Predictions of a model fitted to DFT for real and hypothetical materials (not first-principles results).

We ran ML-r2SCAN+rVV10 on a neutral Na vacancy in Na2HgSnTe2S2 in C2 (Na-rich) and found that its defect formation energy is 2.79 eV.